Calculated results with some random noise added

approximate HSE06 hybrid DFT predicts that lutetium at the hafnium position next to fluorine at the oxygen position (Lu$_{\mathrm{Hf}}$–F$_{\mathrm{O}}$) in monoclinic HfO$_{2}$ has a binding energy E$_{b}$ (neutral pair from neutral constituents, energy released on pairing) of 5.62 eV.

approximate HSE06 hybrid DFT gives tin on a lattice site next to arsenic on a lattice site (Sn$_{\mathrm{Ge}}$–As$_{\mathrm{Ge}}$) in diamond-cubic Ge (space group Fd$\bar{3}$m, no. 227) a binding energy E$_{b}$ (Fermi energy at the conduction band edge, energy released on pairing) of 0.36 eV.

approximate HSE06 hybrid DFT gives C on O's site next to Zr on Al's site in alpha-Al2O3 (space group R-3c) (remark: C_O–Zr_Al(+7) has rearranged away from the named sites; C_O–Zr_Al(+7) may not be converged; the host may rearrange around C_O–Zr_Al(+7); C_O(+6) may not be converged) a binding energy E$_{b}$ ((C$_{\mathrm{O}}$–Zr$_{\mathrm{Al}}$)$^{+7}$ from C$_{\mathrm{O}}^{+6}$ + Zr$_{\mathrm{Al}}^{+1}$, energy released on pairing) of -2.69 eV.

approximate HSE06 hybrid DFT predicts that nitrogen at the oxygen position next to arsenic at the silicon position (N$_{\mathrm{O}}$–As$_{\mathrm{Si}}$) in alpha-quartz SiO$_{2}$ (space group P3$_{2}$21, no. 154) (remark: the host may rearrange around As_Si–N_O(-2)) has a binding energy E$_{b}$ ((As$_{\mathrm{Si}}$–N$_{\mathrm{O}}$)$^{-2}$ from As$_{\mathrm{Si}}^{-1}$ + N$_{\mathrm{O}}^{-1}$, energy released on pairing) of -0.48 eV.

approximate HSE06 hybrid DFT gives titanium at the hafnium position next to phosphorus at the silicon position (Ti$_{\mathrm{Hf}}$–P$_{\mathrm{Si}}$) in hafnon (HfSiO$_{4}$) a binding energy E$_{b}$ ((P$_{\mathrm{Si}}$–Ti$_{\mathrm{Hf}}$)$^{-2}$ from P$_{\mathrm{Si}}^{-1}$ + Ti$_{\mathrm{Hf}}^{-1}$, energy released on pairing) of 0.58 eV.

approximate HSE06 hybrid DFT gives zirconium at the indium position next to tin at the indium position (Zr$_{\mathrm{In}}$–Sn$_{\mathrm{In}}$) in cubic In$_{2}$O$_{3}$ a binding energy E$_{b}$ (neutral pair from neutral constituents, energy released on pairing) of 0.12 eV.

approximate HSE06 hybrid DFT predicts that hydrogen in an interstitial position next to yttrium at the hafnium position (H$_{\mathrm{i}}$–Y$_{\mathrm{Hf}}$) in ordered Hf$_{0.5}$Zr$_{0.5}$O$_{2}$ (space group Pc, no. 7) (compositionally ordered alloy) has a binding energy E$_{b}$ (neutral pair from neutral constituents, energy released on pairing) of 4.61 eV.

approximate HSE06 hybrid DFT predicts that N on O's site next to a vacancy of O in cubic Sc2O3 (space group Ia-3) has a binding energy E$_{b}$ ((N$_{\mathrm{O}}$–v$_{\mathrm{O}}$)$^{0}$ from N$_{\mathrm{O}}^{-1}$ + v$_{\mathrm{O}}^{+1}$, energy released on pairing) of 0.04 eV.

approximate HSE06 hybrid DFT gives a nitrogen vacancy defect next to carbon at the nitrogen position (v$_{\mathrm{N}}$–C$_{\mathrm{N}}$) in Si$_{2}$N$_{2}$O (space group Cmc2$_{1}$, no. 36) (remark: C_N–v_N can rearrange into a lower defect; v_N can rearrange into a lower defect) a binding energy E$_{b}$ ((C$_{\mathrm{N}}$–v$_{\mathrm{N}}$)$^{-2}$ from C$_{\mathrm{N}}^{-1}$ + v$_{\mathrm{N}}^{-1}$, energy released on pairing) of -0.6 eV.

approximate HSE06 hybrid DFT gives a silicon vacancy defect next to a silicon vacancy defect (v$_{\mathrm{Si}}$–v$_{\mathrm{Si}}$) in 4H-SiC (remark: v_Si–v_Si(-3) can rearrange into a lower defect; the host may rearrange around v_Si–v_Si(-3); v_Si can rearrange into a lower defect) a binding energy E$_{b}$ ((v$_{\mathrm{Si}}$–v$_{\mathrm{Si}}$)$^{-3}$ from v$_{\mathrm{Si}}^{-2}$ + v$_{\mathrm{Si}}^{-1}$, energy released on pairing) of -0.85 eV.

approximate HSE06 hybrid DFT predicts that a gallium self-interstitial next to carbon at the oxygen position (Ga$_{\mathrm{i}}$–C$_{\mathrm{O}}$) in β-Ga$_{2}$O$_{3}$ has a binding energy E$_{b}$ ((C$_{\mathrm{O}}$–Ga$_{\mathrm{i}}$)$^{+1}$ from C$_{\mathrm{O}}^{0}$ + Ga$_{\mathrm{i}}^{+1}$, energy released on pairing) of 3.3 eV.

approximate HSE06 hybrid DFT predicts that nitrogen at the oxygen position next to nitrogen at the oxygen position (N$_{\mathrm{O}}$–N$_{\mathrm{O}}$) in rock-salt MgO (remark: N_O–N_O(+4) may not be converged) has a binding energy E$_{b}$ ((N$_{\mathrm{O}}$–N$_{\mathrm{O}}$)$^{+4}$ from N$_{\mathrm{O}}^{+1}$ + N$_{\mathrm{O}}^{+3}$, energy released on pairing) of 4 eV.

approximate HSE06 hybrid DFT gives nickel in an interstitial position next to indium on a lattice site (Ni$_{\mathrm{i}}$–In$_{\mathrm{Si}}$) in diamond cubic Si a binding energy E$_{b}$ ((In$_{\mathrm{Si}}$–Ni$_{\mathrm{i}}$)$^{+1}$ from In$_{\mathrm{Si}}^{0}$ + Ni$_{\mathrm{i}}^{0}$ + h⁺, energy released on pairing) of 0.29 eV.

approximate HSE06 hybrid DFT predicts that a strontium vacancy defect next to an oxygen vacancy defect (v$_{\mathrm{Sr}}$–v$_{\mathrm{O}}$) in tetragonal SrTiO$_{3}$ (remark: sensitive to the host's soft mode; the perfect host can distort, which the reference lacks) has a binding energy E$_{b}$ ((v$_{\mathrm{O}}$–v$_{\mathrm{Sr}}$)$^{0}$ from v$_{\mathrm{O}}^{+2}$ + v$_{\mathrm{Sr}}^{-2}$, energy released on pairing) of -0.29 eV.

approximate HSE06 hybrid DFT gives Fe on Ga's site next to Li on Ga's site in wurtzite GaN (space group P63mc) a binding energy E$_{b}$ (Fermi energy at the valence band edge, energy released on pairing) of 0.57 eV.

approximate HSE06 hybrid DFT gives S on N's site next to a vacancy of N in BN (space group F-43m) (remark: S_N–v_N can rearrange into a lower defect; v_N can rearrange into a lower defect) a binding energy E$_{b}$ ((S$_{\mathrm{N}}$–v$_{\mathrm{N}}$)$^{+2}$ from S$_{\mathrm{N}}^{+1}$ + v$_{\mathrm{N}}^{+1}$, energy released on pairing) of -0.41 eV.

approximate HSE06 hybrid DFT gives Hf on Ge's site next to Si on Ge's site in α-quartz GeO2 (space group P3121) a binding energy E$_{b}$ (Fermi level at the host's own trapped hole's level, energy released on pairing) of 0.25 eV.

approximate HSE06 hybrid DFT gives hydrogen in an interstitial position next to hydrogen in an interstitial position (H$_{\mathrm{i}}$–H$_{\mathrm{i}}$) in zinc-blende GaSb (space group F$\bar{4}$3m, no. 216) a binding energy E$_{b}$ (Fermi energy at the valence band edge, energy released on pairing) of 0.98 eV.

approximate HSE06 hybrid DFT gives hydrogen in an interstitial position next to fluorine at the sulfur position (H$_{\mathrm{i}}$–F$_{\mathrm{S}}$) in molybdenite (MoS$_{2}$) (space group P6$_{3}$/mmc, no. 194) a binding energy E$_{b}$ ((F$_{\mathrm{S}}$–H$_{\mathrm{i}}$)$^{-1}$ from F$_{\mathrm{S}}^{0}$ + H$_{\mathrm{i}}^{-1}$, energy released on pairing) of 1.11 eV.

approximate HSE06 hybrid DFT gives hydrogen in an interstitial position next to lanthanum at the zirconium position (H$_{\mathrm{i}}$–La$_{\mathrm{Zr}}$) in zircon (ZrSiO$_{4}$) a binding energy E$_{b}$ (neutral pair from neutral constituents, energy released on pairing) of 5.75 eV.

approximate HSE06 hybrid DFT predicts that aluminum on a lattice site next to aluminum on a lattice site (Al$_{\mathrm{C}}$–Al$_{\mathrm{C}}$) in diamond (C) has a binding energy E$_{b}$ (neutral pair from neutral constituents, energy released on pairing) of 2.94 eV.

approximate HSE06 hybrid DFT gives N on O's site next to a vacancy of O in wurtzite ZnO (space group P63mc) a binding energy E$_{b}$ (Fermi energy at the conduction band edge, energy released on pairing) of 0.25 eV.

approximate HSE06 hybrid DFT gives silicon at the aluminum position next to fluorine at the oxygen position (Si$_{\mathrm{Al}}$–F$_{\mathrm{O}}$) in rhombohedral LaAlO$_{3}$ a binding energy E$_{b}$ (neutral pair from neutral constituents, energy released on pairing) of -0.48 eV.

approximate HSE06 hybrid DFT gives an arsenic vacancy defect next to boron at the gallium position (v$_{\mathrm{As}}$–B$_{\mathrm{Ga}}$) in zinc-blende GaAs (remark: the host may rearrange around B_Ga–v_As(-1); B_Ga–v_As can rearrange into a lower defect; v_As can rearrange into a lower defect) a binding energy E$_{b}$ ((B$_{\mathrm{Ga}}$–v$_{\mathrm{As}}$)$^{-1}$ from B$_{\mathrm{Ga}}^{0}$ + v$_{\mathrm{As}}^{-1}$, energy released on pairing) of 0.23 eV.